At the ML-r2SCAN level, largely disordered HfPb on amorphous ZrO2 (remark: a learned potential made the glass; this method failed a lab check) shows an effective gate work function φm,eff of 3.59 eV. At the ML-RPBE level, the (111) face of orthorhombic In4LaMn (Pmma) shows an adsorption energy of atomic hydrogen at the GGA-RPBE level of -0.22 eV. According to ML-r²SCAN+rVV10, amorphous Si72B10Ga10Ti8 oxide (remark: a learned potential made the glass) has a density of 2.42 g/cm³. According to ML-r²SCAN+rVV10, BiRu2O5 (P21/c) has a shear modulus of 70 GPa.